- ScRh3SiGe [P-6m2]: ML-r²SCAN reflectivity for light of wavelength 450 nm 49.9 %
- Y3Zr4Pt4 [Immm]: ML-r²SCAN reflectivity for light of wavelength 450 nm 44.6 %
- Ti4IrB2 [Cmcm]: ML-r²SCAN reflectivity for light of wavelength 450 nm 49.3 %
- MgPt2S6 [P-31m]: ML-r²SCAN reflectivity for light of wavelength 450 nm 37.5 %
- Y3Hf3Mg15Pt7 [F-43m]: ML-r²SCAN reflectivity for light of wavelength 450 nm 53.2 %
- La3Al7Pd32Au7 [P1]: ML-r²SCAN reflectivity for light of wavelength 450 nm 53.0 %
- Ca5Pd2Rh [I4/mcm]: ML-r²SCAN reflectivity for light of wavelength 450 nm 48.9 %
- Zr3Ni2Zn2 [C2/m]: ML-r²SCAN reflectivity for light of wavelength 450 nm 49.5 %
- YTmMgSi2Pd [Cmcm]: ML-r²SCAN reflectivity for light of wavelength 450 nm 45.2 %
- Ni5ZnAg4 [P4/mmm]: ML-r²SCAN reflectivity for light of wavelength 450 nm 53.0 %
- Sc4Ni2InP [Pm]: ML-r²SCAN reflectivity for light of wavelength 450 nm 45.3 %
- YMgRu2Ge2 [P-3m1]: ML-r²SCAN reflectivity for light of wavelength 450 nm 43.5 %